At the ML-DFT (r2SCAN) level, a-HfO2 with a Co3Ga metal gate (remark: a learned potential made the glass) shows a work of separation with slabs frozen at the interface geometry of 1.30 J/m².